At the ML-r²SCAN+rVV10 level, monoclinic SbGeTe3 (P21/m) shows a unscreened plasma energy of free electrons of 2.77 eV.
According to ML-r²SCAN+rVV10, tetragonal Ta3S2 (I4/mmm) has a permittivity at 633 nm (ε2) of 17.2.
According to ML-r²SCAN, Mg2HfTa3N6 (C2/m) has a unscreened plasma energy of free electrons of 3.95 eV.
According to ML-r²SCAN, monoclinic Ca2Pt2F (C2/c) has a states at Fermi level of 0.258 per eV per atom.
According to ML-r²SCAN+rVV10, trigonal Ag3Br2Cl (P3m1) has a hole mass (in the ab plane) of 1.24 m_e.
At the ML-r²SCAN with HSE06 band edges level, the divanadium carbide/c-BN(001) metal-semiconductor junction (remark: this method failed a lab check) shows a hole barrier of 2.67 eV.
According to ML-r²SCAN, rhombohedral Mg3Rh3P (R-3m) has an interband ε2 (1 eV) of 28.3.
According to ML-r²SCAN, CrFeIn (Ama2) has an absorption of a small sphere in water (700 to 1350 nm) of 4.67 μm²/μm³.